Machine-learning estimates, not calculations

{"compound": "α-quartz SiO2", "system": "Ga_Si substitution next to interstitial H", "method": "estimated HSE06", "fixed-charge binding energy (q = -2) [eV]": -0.81}
{"compound": "2H-MoS2", "space_group": "P63/mmc", "system": "Se_S substitutional defect as a nearest neighbour of F occupying one S site", "method": "ML-estimated HSE06", "stabilization energy of the pair in F_S(-1) + Se_S(0) → F_S–Se_S(-1) [eV]": 0.11}
{"compound": "alpha-Ge", "system": "interstitial Cl with substitutional Te on the Ge site as its nearest neighbour", "method": "ML-HSE06", "remark": "shallow levels aren't counted", "(+3/+2) level measured from the valence band maximum [eV]": 0.07}
{"compound": "B1 MgO", "system": "extra H atom between lattice sites as a nearest neighbour of Cu at a site normally held by Mg", "method": "ML-predicted HSE06", "equilibrium binding energy at the conduction band's bottom [eV]": 0.15}
{"compound": "rutile SnO2", "system": "Be on Sn's site next to Ca on Sn's site", "method": "ML-predicted HSE06", "remark": "shallow levels aren't counted", "thermodynamic charge transition level (-2/-3) from the valence band [eV]": 2.22}
{"compound": "wurtzite GaN", "system": "complex of an extra, interstitial Ga atom and a Ga atom at an interstitial site", "method": "ML-HSE06", "charge-conserving binding energy for Ga_i(+1) + Ga_i(+1) + e⁻ → Ga_i–Ga_i(+1) [eV]": 1}
{"compound": "rhombohedral LaAlO3", "space_group": "R-3c", "system": "Sc occupying one Al site adjacent to one Hf atom in place of a host Al atom", "method": "estimated HSE06", "binding energy with pair and constituents neutral [eV]": 0.07}
{"compound": "zinc-blende CdTe", "system": "Au interstitial, q = +1", "method": "ML-HSE06", "migration barrier [eV]": 0.53}
{"compound": "bixbyite In2O3", "system": "nearest-neighbor pair of a C interstitial and Si in place of one In atom", "method": "ML-predicted HSE06", "binding energy (positive if they attract) (Si_In(+1) + C_i(+2) → Si_In–C_i(+3)) [eV]": 1.27}
{"compound": "α-Al2O3", "system": "Sn_Al-Cu_i pair", "method": "ML-predicted HSE06", "remark": "shallow levels aren't counted", "ε(0/-2) above the valence band maximum [eV]": 7.39}
{"compound": "YF3", "space_group": "Pnma", "system": "As migration by the interstitial mechanism, orthorhombic, charge +5", "method": "surrogate r2SCAN", "kinetic barrier to long-range diffusion [eV]": 2.13}
{"compound": "NiSi2", "space_group": "Fm-3m", "system": "Mg_Si–V_Si pair, fluorite-type", "method": "surrogate r2SCAN", "migration enthalpy [eV]": 1.95}
{"compound": "zinc-blende GaAs", "system": "In occupying one Ga site as a nearest neighbour of Si occupying one Ga site", "method": "estimated HSE06", "binding energy with pair and constituents neutral [eV]": 0.02}
{"compound": "cubic Sc2O3", "space_group": "Ia-3", "system": "aluminum substituting for scandium next to a carbon interstitial", "method": "ML-estimated HSE06", "binding energy for E_F pinned at the conduction band's bottom [eV]": 0.55}
{"compound": "A-type La2O3", "system": "zirconium atom occupying a lanthanum site beside chlorine in place of one oxygen atom", "method": "ML-estimated HSE06", "stabilization energy of the pair in Cl_O(+1) + Zr_La(+1) → Cl_O–Zr_La(+2) [eV]": 0.45}
{"compound": "wurtzite BeO", "space_group": "P63mc", "system": "C_Be substitution next to a Ni_i interstitial", "method": "ML-estimated HSE06", "binding energy associated with C_Be(-2) + Ni_i(-1) → C_Be–Ni_i(-3) [eV]": 3.53}